Estimated by a model fitted to DFT

At the surrogate r²SCAN+rVV10 level, hexagonal MoP(0001) on top of rhombohedral ZnGeO3(0001) (remark: this method failed a lab check: work of separation) shows a work of separation W_sep of 1.73 J/m^2.
At the surrogate r²SCAN+rVV10 level, tetragonal Cr5B3(112) on top of hexagonal Ti(10-10) shows a work of separation W_sep of 5.53 J/m^2.